Estimates for ideal, clean interfaces

* L12 Ni3Si (100) on orthorhombic ZnSb (100): estimated r2SCAN+rVV10 (remark: this method failed a lab check: work of separation) work of interfacial separation 3.11 J m-2
* Y (0001)/MgWO4 (−111) stack: estimated r2SCAN+rVV10 (remark: this method failed a lab check: a work of adhesion's change between two substrates) work of separation (WoS) 2.66 J m-2
* P4/mmm CoPt(100) on Pnma Ba3GeO(010): estimated r2SCAN+rVV10 (remark: this method failed a lab check: work of separation) work of interfacial separation 1.5 J m-2
* L21 Co2MnAl (100) on body-centered tetragonal In (101): estimated r2SCAN+rVV10 work of interfacial separation 2.62 J m-2
* Pbcn W2C(010) on P6/mmm ThIr5(11-21): estimated r2SCAN+rVV10 work of interfacial separation 5.58 J m-2
* cubic HfRu (110) on tetragonal Zr3Te (110): estimated r2SCAN+rVV10 work of interfacial separation 3.8 J m-2
* hexagonal Mg (10-10) on hexagonal Ru (10-11): estimated r2SCAN+rVV10 work of interfacial separation 3.17 J m-2
* fcc Pd (110) on tetragonal Cu2HgGeS4 (103): estimated r2SCAN+rVV10 (remark: this method failed a lab check: work of separation) work of interfacial separation 2.29 J m-2